At the ML-DFT (r2SCAN) level, TmZrGe4 in Amm2, #38 shows a plasma energy in r2SCAN of 4.12 eV.
At the ML-DFT (r2SCAN) level, Zn4FeCu2Sb2Pd10 in Cmmm, #65 shows a plasma frequency of 3.88 eV.
According to ML-r2SCAN+rVV10, La3Y5Se8 in R-3m, #166 has a plasma frequency of 5.34 eV.
According to ML-DFT (r2SCAN), Ba2Au3InSn4 in Pmm2, #25 has a plasma frequency of 3.98 eV.